formula  symmetry  functional  real permittivity ε′ at 633 nm
GaSn2Sb  I-42d  ML-r2SCAN+rVV10  13